ML-r2SCAN meta-GGA predicts that Nb2ON2I (space group I-4) has a shear modulus of 34.2 GPa.
ML-r2SCAN meta-GGA predicts that Pd18Cr4ZrHf (space group P6/mmm) has a shear modulus of 64 GPa.